Predictions of a model fitted to DFT for materials that may not exist (not first-principles results):

| Formula | Space group | System | Method | Remark | Result |
|---|---|---|---|---|---|
| largely disordered Zn on HfO$_2$, with 7 O/nm² at the interface | - | - | ML-r2SCAN | a learned potential made the glass; this method failed a lab check | metal gate effective work function 4.30 eV |
| AuGa$_2$ on top of ZnO(10$\bar{1}$0) | - | - | ML-r2SCAN | - | specific interfacial energy 0.67 J m-2 |
| TaC on 3C-SiC(001) | - | - | ML-r²SCAN with HSE06 band edges | this method failed a lab check | n-type Schottky barrier height 0.32 eV |
| Li$_2$Th$_2$As$_3$Cu | P2$_1$/c | - | ML-HSE06 | - | estimated bandgap energy 0.00 eV |
| melt-quenched amorphous indium hafnium tin tungsten oxide (Hf/(In+Hf+Sn+W) = 0.16, Sn/(In+Hf+Sn+W) = 0.12, W/(In+Hf+Sn+W) = 0.04) | - | - | ML-r²SCAN+rVV10 | a learned potential made the glass | energy of formation from the elements -2.14 eV per atom |
| Ta(110) bonded to zircon-type YVO$_4$(110) | - | - | ML-r²SCAN+rVV10 with HSE06 band edges | - | n-type Schottky barrier height 0.36 eV |
| NbBa$_4$Sb$_3$O$_{14}$ | Pnma | - | ML-r²SCAN+rVV10 | - | effective mass of electrons 0.53 m₀ |
| MoB | I41/amd | (110) surface | ML-r2SCAN | - | workfunction 4.75 eV |